Machine-learning estimates, not calculations

Calculations on Fe_i [0] in rhombohedral LaAlO3 with ML-estimated HSE06 yield a long-range migration barrier of 1.32 eV.

With ML-estimated r2SCAN, we obtain for Ti interstitial [+2] in ZrO2 (space group P42/nmc) (tetragonal) a migration energy of 2.02 eV.

With ML-r2SCAN, we obtain for the +4 state of vacancy-mediated S_N (V_N partner) in AlN (space group P63mc) (wurtzite) a kinetic barrier to long-range diffusion of 2.79 eV.

With surrogate r2SCAN, we obtain for Te on the O site paired with a O vacancy carrying total charge 0 in Al2O3 (space group C2/m) (θ-phase) a migration barrier of 4.26 eV.

Calculations on the In_C–V_C complex in TaC (rock-salt) with ML-estimated r2SCAN yield a long-range migration barrier of 4.78 eV.

With ML-estimated r2SCAN, we obtain for Br_int(+1) in rutile SnO2 a migration energy of 0.53 eV.

Calculations on Mg on Ge moving with a neighbouring V_Ge [-1] in Ge (space group Fd-3m) (diamond-cubic) with surrogate r2SCAN yield an activation energy for migration of 1.26 eV.

With ML-estimated r2SCAN, we obtain for F_i [+1] in WSe2 (bulk 2H) a long-range migration barrier of 1.35 eV.